Surrogate-model predictions for possibly hypothetical materials:

Q: What does ML-r²SCAN+rVV10 give for TiN(001) covered by Au(001) (remark: this method failed a lab check)?
A: The W_sep is 1.80 J m-2.

Q: What does ML-DFT (r2SCAN) give for the magnesium rhenium oxide Mg3Re2O10 (space group No. 2)?
A: The m_e* is 7.4 mₑ.